Neural-network predictions for known or invented materials (not first-principles results).

[ML-r2SCAN+rVV10] Cs2KSb2Cl9 (space group P-3m1, No. 164): hole mass = 0.91 m_e
[ML-DFT (r2SCAN)] Rh3Mo/amorphous ZrO2 (remark: a learned potential made the glass; this method failed a lab check): effective work function = 4.53 eV
[ML-DFT (r2SCAN)] amorphous Fe74Zr16B10 (remark: a learned potential made the glass; the modulus is about 15% above a fully relaxed glass's): Young's modulus = 128 GPa
[ML-r2SCAN and r2SCAN+rVV10] CdGa2SSe3 (space group P1): electronic permittivity = 6.28
[ML-r2SCAN+rVV10] 1L-HfSe2 in contact with VN(100): unrelaxed work of separation = 0.64 J/m²
[ML-DFT (r2SCAN)] MgHfN2 (space group I4_1/amd, No. 141), (100) slab: ionization potential = 4.14 eV
[ML-r2SCAN+rVV10] RaSnF6 (space group R-3m, No. 166), (10-17) slab: surface energy = 0.44 J/m2
[ML-r2SCAN+rVV10] Hf0.57Y0.23Ge0.2O1.89 glass (remark: a learned potential made the glass): density = 7.52 g/cm³
[ML-DFT (r2SCAN)] ScTa/amorphous Al2O3 (remark: a learned potential made the glass; this method failed a lab check): effective work function = 3.46 eV
[ML-r2SCAN+rVV10] Bi (space group R-3m), dilute Mn solute: heat of solution from its element = 1.04 eV
[ML-hybrid DFT (HSE06)] Li3Gd(CO3)3 (space group Ama2, No. 40): electronic permittivity = 2.61
[ML-r2SCAN with HSE06 band edges] TaRh3 deposited on InAlAs2(001) (remark: this method failed a lab check): electron barrier = 0.66 eV
[ML-HSE06 + SOC] In0.5Ga0.5As0.9375Sb0.0625/CdS0.125Se0.875 on In0.54Al0.46As(001) (remark: this method failed a lab check): hole barrier from the first layer into the second = 0.86 eV
[ML-r2SCAN+rVV10] TlSmSe2 (space group R-3m, No. 166): hole mass = 0.281 m_e
[ML-r2SCAN+rVV10] NaCl(110)/cubic TaN(100) interface (remark: this method failed a lab check): work of separation = 0.57 J/m²
[ML-r2SCAN+rVV10] Ce3AlS6 (space group Cmc2_1, No. 36): electron effective mass = 16.1 m_e